# Neural-network predictions for possibly hypothetical materials (not first-principles results)

1. SmMo4S8 (0001) surface [P6_3/mmc]: ML-DFT-r2SCAN electron work function 2.7 eV
2. crystalline TiZrC2 on amorphous HfO2 with 7 O/nm² between them: ML-DFT-r2SCAN (remark: a learned potential made the glass; this method failed a lab check) effective workfunction Φ_eff 3.7 eV
3. Al5As4P [P21], neutral P vacancy, P-rich: ML-r2SCAN+rVV10 defect formation enthalpy ΔHf 4.6 eV
4. Ti4H3N4 (112) surface [P-1]: ML-DFT-r2SCAN electron work function 3.6 eV